These calculated values have been blurred a little, so none is exact.

Note that the approximate HSE06 hybrid DFT (+/0) CTL above the VBM for the point defect N$_\text{Ge}$ in α-germanium is 0.46 eV.
Estimated upper bound for the barrier height of long-range 3-D migration for migration of the Co$_\text{Ti}$–Vac$_\text{Ti}$ pair in C54 titanium disilicide (remark: The search reached its limit of time before it had tried every likely hop, so a lower path is likelier than usual) (approximate r2SCAN meta-GGA): 3.94 eV.
For the Al$_\text{Ga}$-In$_\text{Ga}$ associate in β-gallium(III) oxide, the approximate HSE06 hybrid DFT E$_{bind}$ (energy cost of separating the pair) for Al$_\text{Ga}^{0}$ + In$_\text{Ga}^{0}$ → (Al$_\text{Ga}$-In$_\text{Ga}$)$^{0}$ is 0.06 eV.
The approximate HSE06 hybrid DFT E$_{bind}$ (energy cost of separating the pair) for C$_\text{O}^{+}$ + C$_\text{O}^{+}$ → (C$_\text{O}$-C$_\text{O}$)$^{2+}$ for C on O's site next to C on O's site in monoclinic HfO2 (P21/c) (remark: a level of C_O–C_O may be missing) is 6.23 eV.
Evaluating the highest solute-jump saddle-point energy E$_{sp}$ for migration of the Sn$_\text{Si}$–Vac$_\text{Si}$ pair in 4H-silicon carbide (doubly negative, unpaired electrons: 2) with approximate HSE06 hybrid DFT gives about 2.29 eV.
Turning to a vertical HfSeS/WSe$_{2}$ heterostructure of monolayers (remark: this method failed a lab check: barrier for holes), the approximate r2SCAN+rVV10 with HSE06 band edges valence-band offset (WSe$_{2}$ minus HfSeS) amounts to 1.09 eV.
The approximate r2SCAN meta-GGA result for the metastable (2+/+) CTL above the VBM of the Cd$_\text{Ga}$-Vac$_\text{P}$ associate in zinc-blende gallium(III) phosphide (F$\bar{4}$3m, no. 216) is about 0.71 eV.
For the rigid work of separation for largely disordered Au3Al on amorphous ZrO2 with 4.5 O/nm² between them (remark: a learned potential made the glass), the approximate r2SCAN meta-GGA value is about 4.88 J m-2.
This section concerns Al migration by the vacancy mechanism in ZnTe (F-43m, zinc-blende, on Zn's site, paired with a vacancy of Zn, charge -1), whose highest solute-jump saddle-point energy E$_{sp}$ in approximate r2SCAN meta-GGA is 1.95 eV.
Our approximate r2SCAN meta-GGA estimate of the interfacial segregation energy relative to bulk Al$_{0.25}$Ga$_{0.75}$N for Sc substituting for Al or Ga at the Al$_{0.25}$Ga$_{0.75}$N/GaN(0001) interface (2.85×10¹⁴ atoms/cm²) is 0.01 eV.
Checked the approximate HSE06+SOC valence-band offset (GaAs$_{0.875}$P$_{0.125}$ minus In$_{0.1875}$Ga$_{0.8125}$As$_{0.625}$P$_{0.375}$) for the junction between GaAsP (P content 12.5%) and In$_{0.1875}$Ga$_{0.8125}$As$_{0.625}$P$_{0.375}$, (001) orientation, at the in-plane lattice constant of GaAs and got 0.00 eV.
